Values estimated by a neural network (not first-principles results)

compound, space group, method, remark, result
amorphous Ta52Ti26Ge22 oxide, -, ML-r2SCAN, a learned potential made the glass, static relative permittivity εr 16.6
AgPb2C2O6F, P63/mmc, ML-r2SCAN+rVV10, -, B0 81 GPa
ordered RbSr0.5Ca0.5As, P-4m2, ML-r2SCAN, -, r2SCAN-calculated ε_inf 5.28
Ti3Al (0001) with a Co3O4 (111) overlayer, -, ML-r2SCAN+rVV10, this method failed a lab check, work per unit area to separate the interface into two free surfaces 4.79 J m-2